# Approximate values from a learned model for real and hypothetical materials (not simulated directly)

ML-r²SCAN run on Co5Fe6 (space group I4/mmm), (101)-oriented surface finished: surface energy = 2.90 J m-2
an ML model of a dielectric-dependent hybrid + spin-orbit coupling run on interface of AgTa0.75Sb0.25O3 with AgNbO3, (001) orientation, at the in-plane lattice constant of KNb0.25Sb0.75O3 (remark: this method failed a lab check) finished: conduction band offset Ec(second layer) − Ec(first layer) = -0.76 eV